Values estimated by a neural network for possibly hypothetical materials:

Within ML-hybrid DFT (HSE06), Sr7PbO8 [Fm-3m] is found to have a predicted bandgap energy of 3.8 eV.
Within ML-hybrid DFT (HSE06), MgLiNaTe2 [No. 119] is found to have a predicted bandgap energy of 3.0 eV.
SnCuBa2F8 [No. 38] was studied in ML-hybrid DFT (HSE06), where its predicted bandgap energy equals 3.3 eV.
Within ML-hybrid DFT (HSE06), TiAlAuIn [I-4m2] is found to have a predicted bandgap energy of 0.0 eV.